Machine-learning estimates, not calculations

Ta₃B₂ (111)/Si₃Ge (210) [diamond structure (310)] interface by ML-estimated r2SCAN+rVV10 (remark: this method failed a lab check: work of separation) -> ideal work of separation 3.74 J m⁻²
Nb₃Si (100)/MoSi₂ (001) interface by ML-estimated r2SCAN+rVV10 -> ideal work of separation 3.72 J m⁻²
Ag (110)/TiGa₃ (112) interface by ML-estimated r2SCAN+rVV10 -> ideal work of separation 1.87 J m⁻²
ScNi₂ (111)/NbIr (110) interface by ML-estimated r2SCAN+rVV10 -> ideal work of separation 4.65 J m⁻²
NbO (110)/Li₃NbO₄ (110) interface by ML-estimated r2SCAN+rVV10 (remark: this method failed a lab check: work of separation) -> ideal work of separation 1.46 J m⁻²
TaC (100)/hexagonal La (0001) interface by ML-estimated r2SCAN+rVV10 -> ideal work of separation 2.48 J m⁻²
Pd₂₀Te₇ (11-20)/CaF₂ (111) interface by ML-estimated r2SCAN+rVV10 (remark: this method failed a lab check: work of separation) -> ideal work of separation 0.36 J m⁻²
Fd-3m MgSc2S4(110) on Pm-3m SrZrO3(110) by ML-estimated r2SCAN+rVV10 -> ideal work of separation 1.33 J m⁻²
C2/m TaAs2(10-1) on P42/mnm IrO2(101) by ML-estimated r2SCAN+rVV10 -> ideal work of separation 1.94 J m⁻²
Y₅Ge₃ (10-10)/HoTe (100) interface by ML-estimated r2SCAN+rVV10 -> ideal work of separation 1.55 J m⁻²
Pt₃Te₄ (0001)/Al (111) interface by ML-estimated r2SCAN+rVV10 -> ideal work of separation 0.78 J m⁻²
Immm Nb3B4(001) on P63/mmc Ru(10-10) by ML-estimated r2SCAN+rVV10 -> ideal work of separation 5.32 J m⁻²
LaPd₃ (100)/W₂B (211) interface by ML-estimated r2SCAN+rVV10 -> ideal work of separation 4.19 J m⁻²
Pm-3m VIr3(110) on Pnma Bi2S3(100) by ML-estimated r2SCAN+rVV10 (remark: this method failed a lab check: work of separation) -> ideal work of separation 2.27 J m⁻²
Im-3m Nb(111) on R-3m Ba2PCl(01-12) by ML-estimated r2SCAN+rVV10 (remark: this method failed a lab check: work of separation) -> ideal work of separation 1.16 J m⁻²
TaSi₂ (0001)/AlGaAs₂ (100) [zincblende (110)] interface by ML-estimated r2SCAN+rVV10 (remark: this method failed a lab check: work of separation) -> ideal work of separation 1.7 J m⁻²
P63/mmc Hf(0001) on P42/mnm RuO2(110) by ML-estimated r2SCAN+rVV10 -> ideal work of separation 5.88 J m⁻²
YB₄ (100)/Nb₂GaC (0001) interface by ML-estimated r2SCAN+rVV10 -> ideal work of separation 3.21 J m⁻²
Pb (111) bonded to YPO₄ (100) by ML-estimated r2SCAN+rVV10 (remark: this method failed a lab check: a work of adhesion's change between two substrates) -> ideal work of separation 0.44 J m⁻²
AlF₃ (10-11)/Sr₂Ge (001) interface by ML-estimated r2SCAN+rVV10 -> ideal work of separation 1.3 J m⁻²
Ba₃Nb₂O₈ (0001)/Cu₂O (111) interface by ML-estimated r2SCAN+rVV10 -> ideal work of separation 0.6 J m⁻²
Im-3m Mo(110) on Pm-3n Nb3Au(111) by ML-estimated r2SCAN+rVV10 -> ideal work of separation 4.41 J m⁻²
Pd₂Ge (11-21)/Zr₂InN (0001) interface by ML-estimated r2SCAN+rVV10 -> ideal work of separation 3.95 J m⁻²
NbTe₄ (110)/Na₄OI₂ (001) interface by ML-estimated r2SCAN+rVV10 (remark: this method failed a lab check: work of separation) -> ideal work of separation 0.17 J m⁻²
Ag₂O₃ (010)/TiO₂ (112) [I4₁/amd] interface by ML-estimated r2SCAN+rVV10 -> ideal work of separation 1.4 J m⁻²
BaO (100)/GaP (111)B interface by ML-estimated r2SCAN+rVV10 -> ideal work of separation 1.24 J m⁻²
I4/mcm KN3(001) on F-43m InAs(100) by ML-estimated r2SCAN+rVV10 -> ideal work of separation 0.45 J m⁻²
Pm-3m YAg(110) on Pbcn Rh2S3(010) by ML-estimated r2SCAN+rVV10 (remark: this method failed a lab check: work of separation) -> ideal work of separation 3.24 J m⁻²
CuAu₃ (110)/Mo₅Si₃ (110) interface by ML-estimated r2SCAN+rVV10 -> ideal work of separation 3.22 J m⁻²
Bi₂MgO₆ (110)/GaP (110) interface by ML-estimated r2SCAN+rVV10 -> ideal work of separation 2.15 J m⁻²
Zr(0001) on NbC(001) (rock salt structure) by ML-estimated r2SCAN+rVV10 (remark: this method has passed no lab check, and failed one on pairs that react) -> ideal work of separation 3.5 J m⁻²
Ti₂O (01-11)/ZrNi₃ (10-10) interface by ML-estimated r2SCAN+rVV10 -> ideal work of separation 4.01 J m⁻²